Learned estimates of DFT results for possibly hypothetical materials (not calculations).

Crystal	Space group	Case	Theory	Result
monoclinic Rb4HfO4	C2/m, no. 12	(20-1) surface	ML-r2SCAN meta-GGA	adsorption energy of OH calculated with the r²SCAN functional 0.62 eV
monoclinic LaGaMoO6	P21/m, no. 11	(11-1) surface	an ML model of the study of adsorption in HSE06 (starting from r²SCAN's structures)	adsorption energy E_ads of OH calculated with the HSE06 hybrid functional 1.76 eV
tetragonal PrNiIrAs2	P4/nmm, no. 129	(112) surface	ML-RPBE	RPBE adsorption energy of CO -1.45 eV
monoclinic La2Pd2Ga3	C2/m, no. 12	(31-2) surface	ML-RPBE	RPBE-calculated nitrogen adsorption energy ΔE_N* -0.91 eV
hexagonal Mo2N3	P63/mmc, no. 194	(0001) surface	an ML model of the study of adsorption in HSE06+D4 (starting from r²SCAN's structures)	ΔE_ads of O (HSE06-D4) 1.07 eV
tetragonal Au4Al	I4/m, no. 87	(121) surface	ML-RPBE	RPBE-calculated hydrogen adsorption energy ΔE_H* 0.22 eV
cubic CuAl	Pm-3m, no. 221	(110) surface	ML-RPBE	RPBE-calculated hydrogen adsorption energy ΔE_H* 0.09 eV
hexagonal KAg3Au2	P6/mmm, no. 191	(30-31) surface	an ML model of the study of adsorption in HSE06 (starting from r²SCAN's structures)	H adsorption energy (HSE06) -0.13 eV
Sc2O2(O2)	C2/m	(11-1) surface	an ML model of the study of adsorption in HSE06+D4 (starting from r²SCAN's structures)	ΔE_ads of F (HSE06-D4) 1.04 eV
rhombohedral PbNb2S4	R-3m, no. 166	(0001) surface	ML-RPBE	RPBE-calculated hydrogen adsorption energy ΔE_H* 0.31 eV
orthorhombic Nb2Zn	Fmmm, no. 69	(010) surface	ML-RPBE	RPBE-calculated oxygen adsorption energy ΔE_O* -2.22 eV
trigonal Sr2RhC2	P-3m1, no. 164	(10-11) surface	ML-RPBE	RPBE-calculated nitrogen adsorption energy ΔE_N* 0.12 eV
triclinic RbSb2Se4	P-1, no. 2	(10-1) surface	an ML model of the study of adsorption in HSE06 (starting from r²SCAN+rVV10's structures)	adsorption energy E_ads of CO calculated with the HSE06 hybrid functional -0.14 eV
cubic ZrCuAgIn	F-43m, no. 216	(210) surface	an ML model of the study of adsorption in HSE06+D4 (starting from r²SCAN's structures)	HSE06-D4 adsorption energy of CO -2.11 eV
Rb2In2Sb3	P21/c	(011) surface	an ML model of the study of adsorption in HSE06+D4 (starting from r²SCAN's structures)	ΔE_ads of H (HSE06-D4) 0.13 eV
orthorhombic VCr14Fe	Cmmm, no. 65	(151) surface	ML-r2SCAN meta-GGA	r2SCAN-calculated sulfur adsorption energy ΔE_S -3.14 eV
monoclinic Ca4FeGa3O10	P21/c, no. 14	(101) surface	ML-RPBE	RPBE-calculated sulfur adsorption energy ΔE_S* -0.15 eV
trigonal Ga2Se3	P-3m1, no. 164	(01-12) surface	an ML model of the study of adsorption in HSE06+D4 (starting from r²SCAN's structures)	ΔE_ads of H (HSE06-D4) 0.18 eV
tetragonal ZnFe9Ge2	P4/mmm, no. 123	(100) surface	ML-r2SCAN meta-GGA	adsorption energy of CO calculated with the r²SCAN functional -1.86 eV
cubic La2Zr2O7	Fd-3m, no. 227	(100) surface	an ML model of the study of adsorption in HSE06 (starting from r²SCAN+rVV10's structures)	adsorption energy E_ads of CO calculated with the HSE06 hybrid functional -0.85 eV
TlVBr3	P63/mmc	(10-10) surface	ML-r2SCAN meta-GGA	r2SCAN-calculated oxygen adsorption energy ΔE_O 0.76 eV
orthorhombic ThNi5Sn3	Cmcm, no. 63	(130) surface	an ML model of the study of adsorption in HSE06 (starting from r²SCAN's structures)	adsorption energy E_ads of CO calculated with the HSE06 hybrid functional -2.03 eV
tetragonal SnO2	I4/m, no. 87	(110) surface	an ML model of the study of adsorption in HSE06+D4 (starting from r²SCAN's structures)	ΔE_ads of H (HSE06-D4) -0.37 eV
Al5AsP4	Cmc21	(010) surface	ML-RPBE	RPBE-calculated hydrogen adsorption energy ΔE_H* 0.73 eV
Zn2Al2Cu	R-3m	(11-20) surface	ML-RPBE	RPBE-calculated oxygen adsorption energy ΔE_O* -1.13 eV
cubic SiC7	P-43m, no. 215	(110) surface	ML-RPBE	RPBE-calculated hydrogen adsorption energy ΔE_H* -0.63 eV
ThFeSi3	I4mm	(100) surface	an ML model of the study of adsorption in HSE06+D4 (starting from r²SCAN's structures)	ΔE_ads of H (HSE06-D4) -0.63 eV
monoclinic Er2MnSi2	C2/m, no. 12	(20-1) surface	ML-RPBE	RPBE adsorption energy of CH3 0.48 eV
tetragonal W2Li	P42/mnm, no. 136	(001) surface	ML-RPBE	RPBE-calculated oxygen adsorption energy ΔE_O* -1.69 eV
TaNb5AlSn	Pmm2	(103) surface	ML-RPBE	RPBE-calculated hydrogen adsorption energy ΔE_H* -0.95 eV
orthorhombic Zn2Ga5Co12Sn5	Pmmn, no. 59	(010) surface	ML-RPBE	RPBE-calculated hydrogen adsorption energy ΔE_H* -0.45 eV
orthorhombic BNH2	Pmma, no. 51	(001) surface	ML-r2SCAN meta-GGA	adsorption energy of CH3 calculated with the r²SCAN functional 1.72 eV